# Surrogate-model predictions for possibly hypothetical materials (not simulated directly)

Ho$_{3}$SbO$_{3}$ (#12)
functional: ML-r²SCAN
birefringence: 0.730

InBa$_{2}$SbO$_{6}$ (#33)
functional: ML-HSE
birefringence: 0.016

Sr$_{3}$Mg$_{3}$As$_{3}$Pt$_{2}$O$_{12}$F$_{11}$ (#15)
functional: ML-r²SCAN
birefringence: 0.115

Sr4As2Se (I-42d)
functional: ML-r²SCAN
birefringence: 0.033

CsIn$_{3}$Cr$_{2}$O$_{14}$H$_{6}$ (#166)
functional: ML-r²SCAN
birefringence: 0.038

Cu$_{2}$B$_{2}$Se$_{3}$S (#5)
functional: ML-r2SCANh, of the electrons alone, at long wavelengths
birefringence: 0.054

Sn9Sb4P8 (Pca21)
functional: ML-HSE
birefringence: 0.107

ScInSb$_{2}$ (#115)
functional: ML-HSE
birefringence: 0.069

Fe$_{2}$V$_{2}$Li$_{2}$Se$_{3}$O$_{14}$ (#156)
functional: ML-r²SCAN
birefringence: 0.218

CeCsSiSe$_{4}$ (#4)
functional: ML-r2SCAN+rVV10 and HSE06
birefringence: 0.200

PtMg$_{2}$H$_{6}$ (#225)
functional: ML-HSE
birefringence: 0.022

MnCaRaO$_{4}$ (#11)
functional: ML-HSE
birefringence: 0.208

ErLiS$_{2}$ (#74)
functional: ML-HSE
birefringence: 0.112

Co$_{4}$CaBa$_{7}$F$_{24}$ (#8)
functional: ML-r2SCAN+U and HSE06
birefringence: 0.011

AlInBaTe$_{4}$ (#125)
functional: ML-r2SCAN and r2SCAN+rVV10
birefringence: 0.320

Ba3TeS2 (P-3m1)
functional: ML-HSE
birefringence: 0.010

Sn$_{3}$Ba$_{3}$Ge$_{2}$Se$_{6}$ (#5)
functional: ML-r2SCANh, of the electrons alone, at long wavelengths
birefringence: 0.478

Ag4TiSe4 (I-42m)
functional: ML-r²SCAN
birefringence: 0.053

SiOSe (#14)
functional: ML-r2SCAN and r2SCAN+rVV10
birefringence: 0.314

ErTl$_{3}$Se$_{3}$ (#11)
functional: ML-r²SCAN
birefringence: 0.136

ZrSiTe$_{3}$S (#36)
functional: ML-r2SCAN and r2SCAN+rVV10
birefringence: 0.657

AlMnSc$_{3}$S$_{7}$ (#31)
functional: ML-HSE
birefringence: 0.055

CsUO$_{11}$V$_{3}$ (#167)
functional: ML-HSE
birefringence: 0.124

Al$_{4}$MnZnS$_{8}$ (#8)
functional: ML-HSE
birefringence: 0.019

BiYTe$_{3}$ (#11)
functional: ML-r2SCAN and r2SCAN+rVV10
birefringence: 0.546

SnBa$_{3}$O$_{4}$ (#11)
functional: ML-HSE
birefringence: 0.062

Ca$_{3}$Ba$_{6}$Po$_{4}$O$_{18}$ (#156)
functional: ML-r²SCAN
birefringence: 0.115

GaInI$_{3}$ (#14)
functional: ML-HSE
birefringence: 0.078

SrBi$_{6}$O$_{20}$P$_{4}$ (#2)
functional: ML-HSE
birefringence: 0.072

ZrAg$_{4}$Se$_{4}$ (#121)
functional: ML-HSE
birefringence: 0.029

Ni$_{3}$FeIn$_{2}$Mg$_{2}$O$_{12}$ (#5)
functional: ML-HSE
birefringence: 0.424

Pr$_{2}$Te$_{4}$O$_{11}$ (#15)
functional: ML-HSE
birefringence: 0.212